Estimated by a model fitted to DFT

surrogate r²SCAN+rVV10 predicts that Fd-3m YNi2(100) on Immm K2PtS2(001) (remark: this method failed a lab check: work of separation) has a work of interfacial separation of 1.28 J/m2.
surrogate r²SCAN+rVV10 gives Nb5Te4(110) on a HoHg(111) substrate a work of interfacial separation of 1.49 J/m2.
surrogate r²SCAN+rVV10 predicts that CdBr2(0001) [4H polytype] on a RbI(100) substrate has a work of interfacial separation of 0.16 J/m2.
surrogate r²SCAN+rVV10 predicts that LaCrO3(001) on a Li2O(111) substrate has a work of interfacial separation of 0.78 J/m2.
surrogate r²SCAN+rVV10 gives Fddd RuAl2(101) on Fm-3m SrO(100) a work of interfacial separation of 0.99 J/m2.
surrogate r²SCAN+rVV10 predicts that Cu3Sn(021) on a Ni3Se2(10-11) substrate has a work of interfacial separation of 1.18 J/m2.
surrogate r²SCAN+rVV10 predicts that KErTe2(11-20) on a CaF2(111) substrate has a work of interfacial separation of 0.46 J/m2.
surrogate r²SCAN+rVV10 predicts that Fm-3m HfN(100) on C2/m Ni3Sn4(20-1) has a work of interfacial separation of 1.99 J/m2.
surrogate r²SCAN+rVV10 gives W-ended WC(0001) covered by Cd(0001) (remark: this method has passed no lab check, and failed one on pairs that react) a work of separation (WoS) of 2.4 J/m2.
surrogate r²SCAN+rVV10 predicts that Pa-3 PdSb2(110) on Im-3m V(110) has a work of interfacial separation of 3.29 J/m2.
surrogate r²SCAN+rVV10 gives Si(110) on an InGaN2(100) [wurtzite (11-20)] substrate a work of interfacial separation of 2.46 J/m2.
surrogate r²SCAN+rVV10 predicts that NbN(001) covered by CoAl(110) (remark: this method has passed no lab check, and failed one on pairs that react) has a work of separation (WoS) of 2.59 J/m2.
surrogate r²SCAN+rVV10 predicts that AlB2(0001) on a RbSmS2(0001) substrate (remark: this method failed a lab check: work of separation) has a work of interfacial separation of 0.32 J/m2.
surrogate r²SCAN+rVV10 gives I4/mmm VNi3(101) on Cmcm NiB(111) a work of interfacial separation of 5.01 J/m2.
surrogate r²SCAN+rVV10 gives YTaO4(001) on a MgS(100) substrate a work of interfacial separation of 1.51 J/m2.
surrogate r²SCAN+rVV10 predicts that Cu(111) on a CaCN2(01-12) substrate (remark: this method failed a lab check: work of separation) has a work of interfacial separation of 0.78 J/m2.
surrogate r²SCAN+rVV10 gives Fm-3m Al(100) on I4/mmm Pa(101) a work of interfacial separation of 2.8 J/m2.
surrogate r²SCAN+rVV10 gives Ga-ended Ti2GaC(0001) covered by Mo(110) (remark: this method has passed no lab check, and failed one on pairs that react) a work of separation (WoS) of 4.18 J/m2.
surrogate r²SCAN+rVV10 gives Ni3Sn4(20-1) on a Pt(111) substrate a work of interfacial separation of 3.32 J/m2.
surrogate r²SCAN+rVV10 predicts that Sr-ended SrZrO3(101) covered by Ru(0001) (remark: this method failed a lab check: a work of adhesion's change between two substrates) has a work of separation (WoS) of 1.03 J/m2.
surrogate r²SCAN+rVV10 gives LuNiSb(100) on a Ca4As2O(001) substrate a work of interfacial separation of 1.77 J/m2.
surrogate r²SCAN+rVV10 gives Cu(111) on KMgF3(110) (cubic perovskite structure) (remark: this method failed a lab check: a work of adhesion's change between two substrates) a work of separation (WoS) of 0.49 J/m2.
surrogate r²SCAN+rVV10 gives Fm-3m CaSe(100) on Pm-3m CsPbCl3(100) a work of interfacial separation of 0.6 J/m2.
surrogate r²SCAN+rVV10 gives ScAl3(100) on a SrTiO3(100) substrate (remark: this method failed a lab check: work of separation) a work of interfacial separation of 2.24 J/m2.